Machine-learning estimates, not calculations

ML-r2SCAN run on diamond, Cr(i) in the 0 charge state finished: migration barrier = 2.65 eV
ML-estimated r2SCAN run on GeO2, mobile interstitial W in charge state +1, α-quartz finished: kinetic barrier to long-range diffusion = 1.35 eV